Estimates, from a fitted model

tetragonal SrB2H8 (P42nm)    ML-estimated cell parameter c    7.8 angstroms

hexagonal Zr2Al0.48Pb0.52C (P63/mmc)    ML-estimated cell parameter c    37.8 angstroms

trigonal K2AgCl3 (P-3m1)    ML-estimated cell parameter c    8.3 angstroms